Machine-learning estimates, not calculations

{"formula": "cubic SrF2(111) covered by trigonal PdTe2(0001)", "xc": "ML-predicted r2SCAN+rVV10", "remark": "this method failed a lab check: work of separation", "work of separation per unit area [J m-2]": 0.32}
{"formula": "orthorhombic Sb2S3(101) covered by cubic ZrRh3(100)", "xc": "ML-predicted r2SCAN+rVV10", "remark": "this method failed a lab check: work of separation", "work of separation per unit area [J m-2]": 3.09}
{"formula": "Pnma Ir2Si(001) on Fm-3m Co2MnGe(100)", "xc": "ML-predicted r2SCAN+rVV10", "work of separation per unit area [J m-2]": 4.41}
{"formula": "Pnma YScO3(001) on Pnma SrZrO3(001)", "xc": "ML-predicted r2SCAN+rVV10", "work of separation per unit area [J m-2]": 3.26}
{"formula": "orthorhombic HfSi2(001) covered by hexagonal TaB2(10-11)", "xc": "ML-predicted r2SCAN+rVV10", "work of separation per unit area [J m-2]": 2.63}
{"formula": "hexagonal Ti5Si3(10-10) covered by cubic Co(110)", "xc": "ML-predicted r2SCAN+rVV10", "work of separation per unit area [J m-2]": 4.73}
{"formula": "Fm-3m Rh(111) on Fm-3m YP(100)", "xc": "ML-predicted r2SCAN+rVV10", "work of separation per unit area [J m-2]": 2.94}
{"formula": "tetragonal CoF2(100) covered by cubic Ni3Si(100)", "xc": "ML-predicted r2SCAN+rVV10", "remark": "this method failed a lab check: work of separation", "work of separation per unit area [J m-2]": 1.21}